Estimated by a model fitted to DFT

We ran estimated r2SCAN+rVV10 on the Pd4Se(001)/Rb2HgO2(001) interface (remark: this method failed a lab check: work of separation) and found that its work of separation W_sep is 0.44 J m⁻².

When the FeNi(101)/WSe2(0001) interface is calculated with estimated r2SCAN+rVV10 (remark: this method failed a lab check: work of separation), the work of separation W_sep is 0.96 J m⁻².

When the V3Si(100)/Sr4As2O(001) interface is calculated with estimated r2SCAN+rVV10 (remark: this method failed a lab check: work of separation), the work of separation W_sep is 2.03 J m⁻².

We ran estimated r2SCAN+rVV10 on the Ca4As2O(001)/CdTe(110) interface and found that its work of separation W_sep is 0.68 J m⁻².